Surrogate-model predictions

* Pr(0001) grown on Cs2TeBr6(111): ML-predicted r2SCAN+rVV10 (remark: this method failed a lab check: work of separation) ideal work of separation 1.62 J/m²
* LuIr2(110) grown on Dy2O3(110): ML-predicted r2SCAN+rVV10 (remark: this method failed a lab check: work of separation) ideal work of separation 1.97 J/m²
* TbMg(100) grown on NiSi(011): ML-predicted r2SCAN+rVV10 ideal work of separation 3.42 J/m²
* NaInSe2(10-14) grown on Ag5SbS4(010): ML-predicted r2SCAN+rVV10 ideal work of separation 0.49 J/m²
* Ti8C5(01-15) grown on Nb2B3(010): ML-predicted r2SCAN+rVV10 ideal work of separation 4.38 J/m²
* Pm-3m NdCd(110) on I4/mcm CoSn2(100): ML-predicted r2SCAN+rVV10 ideal work of separation 1.85 J/m²
* ZnSe(110) grown on tetragonal GeO2(101): ML-predicted r2SCAN+rVV10 ideal work of separation 0.36 J/m²
* PtTe2(0001) grown on Na2Te(110): ML-predicted r2SCAN+rVV10 (remark: this method failed a lab check: work of separation) ideal work of separation 0.33 J/m²
* Ni3Ge(111) grown on Al(111): ML-predicted r2SCAN+rVV10 ideal work of separation 3.28 J/m²
* Im-3m Li(100) on Im-3m Ta(110): ML-predicted r2SCAN+rVV10 ideal work of separation 1.97 J/m²
* TiIr3(100) grown on NaBr(100): ML-predicted r2SCAN+rVV10 (remark: this method failed a lab check: work of separation) ideal work of separation 0.48 J/m²
* V6Si5(011) grown on V2MoO8(010): ML-predicted r2SCAN+rVV10 (remark: this method failed a lab check: work of separation) ideal work of separation 2.68 J/m²
* Cmcm Zr3AlN(001) on Fm-3m TbAs(100): ML-predicted r2SCAN+rVV10 ideal work of separation 2.05 J/m²
* NbB(010) grown on BeO(10-10): ML-predicted r2SCAN+rVV10 (remark: this method failed a lab check: work of separation) ideal work of separation 1.46 J/m²
* La(111) on TiO2(110) (rutile structure): ML-predicted r2SCAN+rVV10 (remark: this method failed a lab check: a work of adhesion's change between two substrates) ideal work of separation 2.72 J/m²
* Mo3Ga(111) grown on Ta2GaC(0001): ML-predicted r2SCAN+rVV10 ideal work of separation 4.85 J/m²
* Rh2P(110) grown on TaN(11-20) [P-62m]: ML-predicted r2SCAN+rVV10 ideal work of separation 1.9 J/m²
* GaP(110) grown on La2TiO5(001): ML-predicted r2SCAN+rVV10 ideal work of separation 1.48 J/m²
* PaIr3(100) grown on InP(110): ML-predicted r2SCAN+rVV10 (remark: this method failed a lab check: work of separation) ideal work of separation 3.38 J/m²
* Cd(0001) grown on hexagonal NbN(10-12): ML-predicted r2SCAN+rVV10 ideal work of separation 2.43 J/m²
* RuO2(100) grown on PrAlO3(11-20): ML-predicted r2SCAN+rVV10 (remark: this method failed a lab check: work of separation) ideal work of separation 2.76 J/m²
* Cr3C2(100) grown on AlInAs2(100) [zincblende (110)]: ML-predicted r2SCAN+rVV10 (remark: this method failed a lab check: work of separation) ideal work of separation 2.43 J/m²
* HfSi(110) grown on CaWO4(001): ML-predicted r2SCAN+rVV10 (remark: this method failed a lab check: work of separation) ideal work of separation 0.77 J/m²
* TiW(100) [bcc (100)] grown on ThIr5(0001): ML-predicted r2SCAN+rVV10 ideal work of separation 5.88 J/m²
* CoAl(110) on Pd2Si(0001) (Fe2P structure): ML-predicted r2SCAN+rVV10 (remark: this method has passed no lab check, and failed one on pairs that react) ideal work of separation 3.27 J/m²
* Ca2SnO4(010) grown on BaSnO3(110): ML-predicted r2SCAN+rVV10 ideal work of separation 1.87 J/m²
* Tc(0001) grown on cubic GeTe(111): ML-predicted r2SCAN+rVV10 (remark: this method failed a lab check: work of separation) ideal work of separation 2.37 J/m²
* P4/mmm FeNi(001) on Fddd TiSi2(111): ML-predicted r2SCAN+rVV10 ideal work of separation 3.29 J/m²
* RbAlF4(100) grown on SrAu2O4(100): ML-predicted r2SCAN+rVV10 ideal work of separation 1.24 J/m²
* P4/mmm CoPt(100) on P63/mmc Mo2GaC(10-10): ML-predicted r2SCAN+rVV10 ideal work of separation 3.16 J/m²
* tetragonal BaTiO3(100) grown on Ga2AsP(100) [zincblende (110)]: ML-predicted r2SCAN+rVV10 ideal work of separation 0.72 J/m²
* Ni3P(110) grown on Li2Te(111): ML-predicted r2SCAN+rVV10 (remark: this method failed a lab check: work of separation) ideal work of separation 0.98 J/m²